# Values estimated by a neural network for real and hypothetical materials (not first-principles results)

At the ML-r²SCAN level, ZrPd6Au5 (space group Cmmm) shows a bulk modulus of 170 GPa.